Neural-network predictions for real and hypothetical materials (not simulated directly):

formula & space group & method & remark & ω$_{max}$(Γ) [cm⁻¹] \\
\hline
CGe$_2$ & Pnnm, No. 58 & ML-r²SCAN & without LO-TO splitting & 781 \\
Ca$_7$Ge$_3$Na$_6$O$_{20}$Zr$_2$ & P1, No. 1 & ML-r²SCAN & without LO-TO splitting & 790 \\
La9Ni5O19 & Fmm2 & ML-r2SCAN+U & without LO-TO splitting & 645 \\
FOSc & Pnma, No. 62 & ML-r²SCAN & without LO-TO splitting & 663 \\
C$_3$GeMg$_6$N$_{16}$Ti$_4$Zn$_2$ & I$\bar{4}$m2, No. 119 & ML-r²SCAN & without LO-TO splitting & 2207 \\
In14 O24 Tc1 Zn1 & P$\bar{1}$ & ML-r²SCAN & without LO-TO splitting & 664 \\
Ca$_5$Mn$_4$O$_{21}$Y$_8$ & I4/m, No. 87 & ML-r2SCAN+U & without LO-TO splitting & 583 \\
Dy$_2$O$_3$ & Cccm, No. 66 & ML-PBEsol+U & without LO-TO splitting & 609 \\